Machine-learning estimates, not calculations

Calculations on an Au(111)/BaAg2(121) stack with ML-r2SCAN+rVV10 yield a work of separation W_sep of 1.9 J m⁻².
Calculations on a WP2(111)/TiSi2(010) (Fddd) stack with ML-r2SCAN+rVV10 yield a work of separation W_sep of 2.6 J m⁻².
Calculations on P21/c BaO2H2(001) on R-3 YI3(0001) with ML-r2SCAN+rVV10 yield a work of separation W_sep of 0.2 J m⁻².
With ML-r2SCAN+rVV10, we obtain for a ZrSiS(001)/MgWO4(110) stack (remark: this method failed a lab check: work of separation) a work of separation W_sep of 0.3 J m⁻².
Calculations on a FeGa3(101)/GaSb(110) stack with ML-r2SCAN+rVV10 yield a work of separation W_sep of 1.8 J m⁻².
Calculations on a Ta2C(0001)/CuBSe2(101) stack with ML-r2SCAN+rVV10 (remark: this method failed a lab check: work of separation) yield a work of separation W_sep of 2.8 J m⁻².
Calculations on a NiSb(10-10)/Ir(100) stack with ML-r2SCAN+rVV10 yield a work of separation W_sep of 2.9 J m⁻².
Calculations on a TlF(001)/Cu2ZnGeSe4(101) stack with ML-r2SCAN+rVV10 yield a work of separation W_sep of 0.3 J m⁻².
With ML-r2SCAN+rVV10, we obtain for I4/mcm Co2B(101) on P42/mnm MoO2(100) a work of separation W_sep of 1.8 J m⁻².
With ML-r2SCAN+rVV10, we obtain for I4/mcm Ta2Si(112) on R-3m LiRhO2(0001) (remark: this method failed a lab check: work of separation) a work of separation W_sep of 2 J m⁻².
With ML-r2SCAN+rVV10, we obtain for Pa-3 SrN2O6(110) on P21/c Ba2TiO4(10-1) a work of separation W_sep of 0.8 J m⁻².
With ML-r2SCAN+rVV10, we obtain for P6/mmm MgB2(10-11) on Fm-3m Ni(100) a work of separation W_sep of 3.8 J m⁻².